Estimated by a model fitted to DFT

- monoclinic HfO2, zirconium at a hafnium site beside tellurium on the oxygen site: ML-predicted HSE06 binding energy associated with Te_O(-1) + Zr_Hf(0) → Te_O–Zr_Hf(-1) 0.44 eV